Machine-learning estimates, not calculations

1. wurtzite GaN, Be_Ga substitution beside an As_Ga substitution: ML-estimated HSE06 (remark: shallow levels aren't counted) transition level above valence band (+1/-1) 2.92 eV
2. orthorhombic Si2N2O, B on Si's site next to interstitial Fe: surrogate HSE06 (remark: shallow levels aren't counted) location of ε(0/-1) above the valence band edge 4.59 eV
3. rhombohedral LaAlO3, Ca on Al's site next to Sb on La's site: ML-predicted HSE06 (remark: shallow levels aren't counted) +3/+2 level, VBM-referenced 0.26 eV
4. monoclinic Ga2O3, interstitial Be next to interstitial Co: surrogate HSE06 (remark: shallow levels aren't counted) ε(+3/+1) − E_V 3.62 eV
5. CaF2 (space group Fm-3m), Ni_i-O_i pair: ML-HSE06 (remark: shallow levels aren't counted) transition level for -1/-2 relative to the VBM 6.34 eV
6. anatase TiO2, In-on-Ti substitution with the Ge-on-Ti substitution as its nearest neighbour: ML-predicted HSE06 (remark: shallow levels aren't counted) transition level above valence band (+1/0) 0.75 eV
7. hafnon (HfSiO4), F on O's site next to Sn on Hf's site: ML-predicted HSE06 (remark: shallow levels aren't counted) location of ε(+1/-1) above the valence band edge 4.44 eV
8. corundum (Al2O3), Ni substituting for Al paired with a Cu atom at an interstitial site: ML-predicted HSE06 (remark: shallow levels aren't counted) +1/0 charge-state transition energy above the VBM 3.27 eV
9. zinc-blende GaAs (space group F-43m), Cl at a site normally held by As next to one Ta atom in place of a host Ga atom: estimated HSE06 (remark: shallow levels aren't counted) ε(+1/0) referenced to the valence band edge 0.95 eV
10. diamond cubic Si, 1NN complex of a vacancy left by a missing Si atom with Al substituting for Si: surrogate HSE06 (remark: shallow levels aren't counted) ε(+1/0) referenced to the valence band edge 0.21 eV
11. monoclinic HfO2 (space group P21/c), Br on O's site next to interstitial vanadium (V, which isn't a vacancy): ML-predicted HSE06 (remark: shallow levels aren't counted) (+6/+4) charge transition level above the VBM 0.25 eV
12. ZnTe (space group F-43m), Al_Zn substitution paired with Nb replacing a Zn atom: surrogate HSE06 (remark: shallow levels aren't counted) ε(+1/0) above the valence band maximum 1.51 eV
13. bixbyite In2O3, carbon interstitial beside a nitrogen atom occupying an oxygen site: estimated HSE06 (remark: shallow levels aren't counted) thermodynamic +3/+1 level above the valence band 2.2 eV
14. bulk 2H-MoS2, P occupying one S site adjacent to In at a site normally held by Mo: ML-predicted HSE06 (remark: shallow levels aren't counted) E(0/-1) − E_VBM 0.21 eV
15. wurtzite AlN, arsenic replacing a nitrogen atom next to a vacant aluminum site: ML-predicted HSE06 (remark: shallow levels aren't counted) ε(+4/+3) referenced to the valence band edge 0.33 eV
16. β-Si3N4, single S atom replacing N paired with Sc at a site normally held by Si at nearest-neighbour distance: ML-HSE06 (remark: shallow levels aren't counted) thermodynamic +1/0 level above the valence band 0.37 eV
17. HfZrO4 (space group Pc), Sr at a Hf site next to Ti substituting for Hf, an ordered alloy: ML-HSE06 (remark: shallow levels aren't counted) -2/-3 level relative to the VBM 4.21 eV
18. zinc-blende InP (space group F-43m), F on P's site next to Sn on In's site: ML-HSE06 (remark: shallow levels aren't counted) ε(+1/0) above the valence band maximum 1.25 eV
19. rutile GeO2, La_Ge-Sb_Ge pair: ML-HSE06 (remark: shallow levels aren't counted) ε(+2/+1) referenced to the valence band edge 0.18 eV
20. quartz (SiO2) (space group P3221), complex of a F atom occupying an O site and Na on the Si site: ML-predicted HSE06 (remark: shallow levels aren't counted) +2/+1 level, VBM-referenced 0.39 eV
21. bixbyite Sc2O3, first-neighbour pair formed by substitutional N on the O site and Sn on the Sc sublattice: ML-predicted HSE06 (remark: shallow levels aren't counted) position of the +2/+1 level above the VBM 1.55 eV
22. 2H-WSe2, single As atom replacing Se and the Mg_W substitutional defect side by side: estimated HSE06 (remark: shallow levels aren't counted) transition level for -1/-2 relative to the VBM 1.01 eV
23. zinc-blende SiGe (space group F-43m), C at an interstitial site and Ni at a site normally held by Ge on neighbouring sites, an ordered alloy: ML-HSE06 (remark: shallow levels aren't counted) 0/-1 charge-state transition energy above the VBM 0.56 eV
24. Ge-I, complex of Sr substituting for Ge and a single H interstitial at nearest-neighbour separation: ML-estimated HSE06 (remark: shallow levels aren't counted) (+1/0) level measured from the valence band maximum 0.21 eV